Estimates, from a fitted model

Columns: ML-estimated Debye characteristic temperature [kelvins]; ML-estimated point of fusion [K]; ML-estimated thermal conductivity [W/(m K)]; ML-estimated formation enthalpy [eV/atom]
Sc2Pd3P, 290 1700 13.2 -1.06
CaKF3, 420 1400 4.44 -3.74
Mg0.3Zn0.7Cu3Ru4S12, 340 1300 3.08 -0.54
MoAs, 440 1900 31.9 -0.33
Ta0.83Ir0.17 (Im-3m), 270 2800 28.0 -0.31
Hf3SiC2, 460 3000 28.8 -0.99
BInCl6, 150 360 1.01 -1.18
CaCd1.94Zn0.06As2, 260 1300 2.38 -0.67
Cr1.21S0.05Te1.95, 210 1200 1.78 -0.39
Cd5P3O12F, 380 1500 1.85 -2.16
AgTaSi, 340 1800 9.9 -0.24
C10Ta8.97Cr0.03 (P21/c), 600 4000 48.3 -0.73
ZrPd2Si, 240 1700 9.1 -0.90
Ho3Bi4Pt3, 190 1600 2.28 -0.95
Na2SnSe2, 200 910 0.89 -0.90
NdSi3Pt, 370 1800 20.7 -0.83